carbon (P6<sub>3</sub>/mmc, #194), dilute-limit Ca incorporation by ML-r2SCAN+rVV10 -> dissolution energy from the elemental solute 6.8 eV
β-Al<sub>0.5</sub>In<sub>0.5</sub>GaO<sub>3</sub>/β-AlIn<sub>0.25</sub>Ga<sub>0.75</sub>O<sub>3</sub> heterojunction grown on β-Ga<sub>2</sub>O<sub>3</sub>(010) by an ML model of a dielectric-dependent hybrid with spin–orbit coupling (remark: this method failed a lab check) -> ΔE<sub>v</sub> (β-Al<sub>0.5</sub>In<sub>0.5</sub>GaO<sub>3</sub> relative to β-AlIn<sub>0.25</sub>Ga<sub>0.75</sub>O<sub>3</sub>) 0.3 eV
francium titanium fluoride (Fr<sub>2</sub>TiF<sub>5</sub>) (Pmmm, #47) by ML-r2SCAN+U and HSE06 -> optical permittivity ε<sub>opt</sub> 2.3
In0.1875Al0.125Ga0.6875As0.875Sb0.125/ZnSe on GaAs(001) by ML-HSE06 with spin–orbit coupling (remark: this method failed a lab check) -> ΔE<sub>v</sub> (In<sub>0.1875</sub>Al<sub>0.125</sub>Ga<sub>0.6875</sub>As<sub>0.875</sub>Sb<sub>0.125</sub> relative to ZnSe) 1.2 eV
La2Rh2Al3 (C2/m) by ML-r2SCAN -> bulk modulus B 91 GPa
V<sub>3</sub>B<sub>4</sub>(001) (Immm) deposited on InGaSb<sub>2</sub>(100) (P-4m2) [zincblende (110)] by ML-r2SCAN+rVV10 (remark: this method failed a lab check) -> W<sub>sep</sub> 2.6 J/m²
non-crystalline Si<sub>0.39</sub>Al<sub>0.31</sub>Ti<sub>0.3</sub>O<sub>1.85</sub> by ML-r2SCAN (remark: a learned potential made the glass) -> formation energy -3.0 eV per atom
amorphous SiO<sub>2</sub>/HfO<sub>2</sub> with a mixed-oxide dipole layer (75% Mo, 25% Rb) by ML-r2SCAN (remark: a learned potential made the glass; this method failed a lab check; the HfO2 is largely crystalline) -> threshold voltage shift ΔV<sub>th</sub> -0.93 V
intermetallic TiV<sub>5</sub>Au<sub>2</sub> (P-4m2, #115) by ML-r2SCAN+rVV10 -> bulk modulus B 159 GPa
amorphous Zr65Sn24Ga11 oxide by ML-r2SCAN (remark: a learned potential made the glass) -> static relative permittivity 19
Mg6B2N (P-6m2) by ML-PBEsol -> electron-phonon resistivity at 300 K 12 micro-ohm cm
Zn(HF<sub>2</sub>)<sub>2</sub> (Fddd, #70) by ML-r2SCAN -> CBM effective mass 0.5 m_e
barium manganese sulfide (BaMn<sub>3</sub>S<sub>4</sub>) (Pa-3, #205), (110) slab by ML-r2SCAN+D4 -> E<sub>surf</sub> 0.7 J/m²
amorphous SiO<sub>2</sub>/HfO<sub>2</sub> with a mixed-oxide dipole layer (75% Bi, 25% Dy) by ML-r2SCAN (remark: a learned potential made the glass; this method failed a lab check; the HfO2 is largely crystalline) -> threshold voltage shift ΔV<sub>th</sub> -0.65 V
SrBaGaGeN (P2<sub>1</sub>/m, #11), at T = 300 K by ML-r2SCAN -> isotope-pure lattice thermal conductivity (LTC) 2.9 W/m-K
nickel tantalum nitride (Ni<sub>2</sub>TaN<sub>3</sub>) (C2/c, #15), tantalum interstitial (Ta<sub>i</sub>) by ML-DD-RSH-CAM (remark: further charges may be stable) -> trap level E<sub>t</sub> − E<sub>v</sub> (+/0) 1.8 eV
non-crystalline Se<sub>0.41</sub>Zr<sub>0.24</sub>S<sub>0.21</sub>Te<sub>0.14</sub> by ML-r2SCAN+rVV10 (remark: a learned potential made the glass) -> Young's modulus of elasticity 31 GPa
P-3m1 BaMg2P2(10-11) on P63/mmc WS2(0001) by ML-r2SCAN+rVV10 (remark: this method failed a lab check) -> W<sub>sep</sub> 0.4 J/m²
MgPPtO<sub>4</sub> (R-3c, #167) by ML-r2SCAN, quasi-harmonic to first order -> mean linear thermal expansion coefficient at 300 K from r2SCAN 7 ppm/K
bilayer V3Cl8 by ML-r2SCAN+rVV10 (remark: this method failed a lab check) -> work of separation W<sub>sep</sub> 0.22 J/m²
non-crystalline hafnium silicon oxynitride (Hf<sub>0.51</sub>Si<sub>0.49</sub>O<sub>1.217</sub>N<sub>0.522</sub>) by ML-r2SCAN (remark: a learned potential made the glass) -> static relative permittivity 13
barium strontium telluride (BaSr<sub>2</sub>Te<sub>9</sub>) (P4<sub>1</sub>22, #91) by ML-r2SCAN+rVV10 -> CBM effective mass 0.4 m_e
non-crystalline As<sub>0.36</sub>Se<sub>0.35</sub>Si<sub>0.17</sub>Ge<sub>0.12</sub> by an ML model of a learned potential -> ρ<sub>mass</sub> 4.0 g cm⁻³
MgCu2 on AlSb(001) by ML-r2SCAN with HSE06 band edges (remark: this method failed a lab check) -> n-type barrier height 0.8 eV